Neural-network predictions for real and hypothetical materials

We ran ML-r2SCAN with HSE06 band edges on the interface between Fe2As and SiGe(100) (remark: this method failed a lab check) and found that its hole barrier is 0.4 eV.
When ErZn12 on F-terminated diamond(110) is calculated with ML-r2SCAN with HSE06 band edges (remark: this method failed a lab check; 4f levels left out), the hole barrier is 4.5 eV.
When ScSe on N-terminated diamond(110) is calculated with ML-r2SCAN with HSE06 band edges (remark: this method failed a lab check), the hole barrier is 2.9 eV.
When the interface between NbPtSi and GaAs(100) is calculated with ML-r2SCAN with HSE06 band edges (remark: this method failed a lab check), the hole barrier is 0.5 eV.
When the interface between Ti2Pd3 and AlGaN2(000-1) is calculated with ML-r2SCAN with HSE06 band edges (remark: this method failed a lab check), the hole barrier is 2.6 eV.
When the interface between Nb2Se and Si(100), with Er segregation is calculated with ML-r2SCAN with HSE06 band edges (remark: this method failed a lab check; 4f levels left out), the hole barrier is 0.8 eV.
When the interface between Be5Au and AlN(10-10) is calculated with ML-r2SCAN with HSE06 band edges (remark: this method failed a lab check), the hole barrier is 3.2 eV.
When the interface between W2B and InP(100) is calculated with ML-r2SCAN with HSE06 band edges (remark: this method failed a lab check), the hole barrier is 1.0 eV.
We ran ML-r2SCAN with HSE06 band edges on Sr5Ge3 on 4H-SiC(0001) (remark: this method failed a lab check) and found that its hole barrier is 2.1 eV.
We ran ML-r2SCAN with HSE06 band edges on the interface between Sc5Si3 and Si(100), with In segregation (remark: this method failed a lab check) and found that its hole barrier is 0.9 eV.
We ran ML-r2SCAN with HSE06 band edges on the interface between Re3B and GaN(000-1) (remark: this method failed a lab check) and found that its hole barrier is 2.5 eV.
We ran ML-r2SCAN with HSE06 band edges on the interface between V5Si3 and SiGe(110) (remark: this method failed a lab check) and found that its hole barrier is 0.4 eV.
When the interface between Pt2Ga3 and AlP(001) is calculated with ML-r2SCAN with HSE06 band edges (remark: this method failed a lab check), the hole barrier is 1.4 eV.
We ran ML-r2SCAN with HSE06 band edges on the interface between Cu2Sb and 3C-SiC(110) (remark: this method failed a lab check) and found that its hole barrier is 1.6 eV.
We ran ML-r2SCAN with HSE06 band edges on the interface between Ti5Te4 and Ge(100) (remark: this method failed a lab check) and found that its hole barrier is 0.1 eV.
We ran ML-r2SCAN with HSE06 band edges on the interface between NbPd3 and F-terminated diamond(111) (remark: this method failed a lab check) and found that its hole barrier is 4.5 eV.
We ran ML-r2SCAN with HSE06 band edges on the interface between TaPd3 and CdZnTe2(001) (remark: this method failed a lab check) and found that its hole barrier is 0.6 eV.
We ran ML-r2SCAN with HSE06 band edges on ScPd3 on Si(001) (remark: this method failed a lab check) and found that its hole barrier is 0.7 eV.
We ran ML-r2SCAN with HSE06 band edges on the interface between ScB12 and Si(100), with Ga segregation (remark: this method failed a lab check) and found that its hole barrier is 0.7 eV.
When Sb on AlGaN2(0001) is calculated with ML-r2SCAN with HSE06 band edges (remark: this method failed a lab check), the hole barrier is 3.0 eV.
We ran ML-r2SCAN with HSE06 band edges on the interface between ZrZn2 and ZnSe(001) (remark: this method failed a lab check) and found that its hole barrier is 1.3 eV.
We ran ML-r2SCAN with HSE06 band edges on the interface between ScRe2 and InAlAs2(001) (remark: this method failed a lab check) and found that its hole barrier is 1.0 eV.
We ran ML-r2SCAN with HSE06 band edges on Tl on GaP(110) (remark: this method failed a lab check) and found that its hole barrier is 0.8 eV.
When ScIn3 on SiGe(110) is calculated with ML-r2SCAN with HSE06 band edges (remark: this method failed a lab check), the hole barrier is 0.5 eV.